Estimates, from a fitted model

# ML-estimated fundamental gap [electron volts]; ML-estimated bulk modulus [gigapascals]; ML-estimated formation enthalpy [eV per atom]; ML-estimated linear expansion coefficient [10⁻⁶/K]; ML-estimated thermal conductivity κ [W m⁻¹ K⁻¹]
Zn₃Se₂S₉ = 2.25, 26, -0.38, 14.2, 1.5
P2₁/c NaH₃(SO₃)₂ = 6.63, 22, -1.3, 30.9, 1.5
Nd₃GaS₆ = 2.51, 74, -2.0, 12.2, 1.4
K₄(NbSe₅)₃ = 1.57, 18, -0.8, 27.5, 1.0
MnSb₂MoO₇ = 2.29, 48, -1.8, 9.6, 1.7
W₀.₆Mo₀.₄S₂ = 2.03, 54, -0.9, 7.2, 79
CSe₂N₂Cl = 2.73, 13, 0.34, 31.9, 2.0
Cs₄Si(BaSe₃)₄ = 1.98, 20, -1.5, 25.2, 0.40
Mg0.55Mn0.45Bi2Te4 = 0.27, 38, -0.34, 15.6, 0.9
Ca₆Zr₀.₉₅Ti₀.₀₅S₈ = 2.82, 56, -2.3, 13.4, 2.3
Al₀.₉Ga₀.₁As = 2.25, 74, -0.57, 4.7, 22
Ba3NdInS6 = 2.83, 51, -2.1, 14.4, 0.72
TeSnAl = 1.24, 29, -0.37, 11.4, 9
Mg₆TeS₅ = 3.96, 60, -1.6, 8.5, 3.4
SrHgS₂ = 2.17, 41, -1.3, 14.2, 0.9
BaSrSi₂Al₂N₆ = 4.25, 140, -1.5, 7.0, 4.2